- SbAs2O3F9 in C2/c, at 300 K: ML-r²SCAN+rVV10 frequency below which heat is carried (50%) 34.2 cm-1
- SrSb5H3F30 in P-1, at 300 K: ML-r²SCAN+rVV10 median speed (heat carriers) 1.62 km/s
- BaAl4Ga7Ag in P3m1: ML-r²SCAN+rVV10 unscreened plasma energy of free electrons 5.54 eV
- BeSnSb2 in I-42d: ML-r²SCAN+rVV10 and r²SCAN largest thickness coupling k2 0.01 %
- BaCa2Al in Cmcm: ML-r²SCAN states at the Fermi level 0.383 per eV per atom
- Zn3Ge6Te4Se8 in Pmmn: ML-r²SCAN+rVV10 cohesive energy 3.24 eV/atom
- Cu2NiAlS4 in C2: ML-r²SCAN magnetic moment 0.001 μB per atom
- Pd3Cu4Ga7 in C2/m: ML-r²SCAN lowest plasma frequency 4.97 eV